Output of a DFT surrogate for possibly hypothetical materials (not first-principles results)

crystal  theory  remark  mean coordination
amorphous Ni59Sb31Zr10  ML-r²SCAN+rVV10  a learned potential made the glass  10
amorphous Co53B47  ML-r2SCAN meta-GGA  a learned potential made the glass  11
amorphous Zr62B16Cu11Ti11  ML-r2SCAN meta-GGA  a learned potential made the glass  12
amorphous Fe58B22Ta20  ML-r2SCAN meta-GGA  a learned potential made the glass  12
amorphous Ga48Te37S15  ML-r²SCAN+rVV10  a learned potential made the glass  3
amorphous Se65Sb28Mg7  ML-r²SCAN+rVV10  a learned potential made the glass  3
amorphous Cu71Zr22C7  ML-r2SCAN meta-GGA  a learned potential made the glass  12
amorphous Ge58S24Se18  ML-r²SCAN+rVV10  a learned potential made the glass  3
amorphous Fe68B19Ta13  ML-r2SCAN meta-GGA  a learned potential made the glass  12
amorphous H40Y26V19O15 (2.206 g/cm3)  ML-r²SCAN+rVV10  a learned potential made the glass; the potential biases the coordination  6
amorphous Co70B24Bi6  ML-r2SCAN meta-GGA  a learned potential made the glass  12
amorphous As20Ge80  ML-r²SCAN+rVV10  a learned potential made the glass  4
amorphous Fe79Zr14B7  ML-r2SCAN meta-GGA  a learned potential made the glass  12
amorphous Ni83Ti13Bi4  ML-r2SCAN meta-GGA  a learned potential made the glass  12
amorphous B42H15Si43 (1.987 g/cm3)  ML-r²SCAN+rVV10  a learned potential made the glass; the potential biases the coordination  5
amorphous B (2.554 g/cm3)  ML-r²SCAN+rVV10  a learned potential made the glass; the potential biases the coordination  6
amorphous Te45Sb34Se21  ML-r²SCAN+rVV10  a learned potential made the glass  3
amorphous Pt54B25Ti21  ML-r2SCAN meta-GGA  a learned potential made the glass  11
amorphous As28Zr25Se29Sb18  ML-r²SCAN+rVV10  a learned potential made the glass  5
amorphous B14N13Si73 (2.216 g/cm3)  ML-r²SCAN+rVV10  a learned potential made the glass; the potential biases the coordination  4
amorphous Mg34As13Te37Se16  ML-r²SCAN+rVV10  a learned potential made the glass  4
amorphous La92H8 (2.207 g/cm3)  ML-r²SCAN+rVV10  a learned potential made the glass; the potential biases the coordination  9
amorphous C32Si68 (2.537 g/cm3)  ML-r²SCAN+rVV10  a learned potential made the glass; the potential biases the coordination  4
amorphous Zr42Se33Si25  ML-r²SCAN+rVV10  a learned potential made the glass  8
amorphous La90Cu10 at 2.488 g/cm³  ML-r²SCAN+rVV10  a learned potential made the glass; the potential biases the coordination  9
amorphous Te50S38Ga12  ML-r²SCAN+rVV10  a learned potential made the glass  2
amorphous Zr56N22Hf17Ni5  ML-r2SCAN meta-GGA  a learned potential made the glass  11
amorphous B54C20H26 (1.384 g/cm3)  ML-r²SCAN+rVV10  a learned potential made the glass; the potential biases the coordination  5
amorphous Ge89P11  ML-r2SCAN meta-GGA  a learned potential made the glass  4
amorphous Co34Fe20Y32P14  ML-r2SCAN meta-GGA  a learned potential made the glass  11
amorphous Si84N16  ML-r2SCAN meta-GGA  a learned potential made the glass  5
amorphous Co79Te17La4  ML-r2SCAN meta-GGA  a learned potential made the glass  11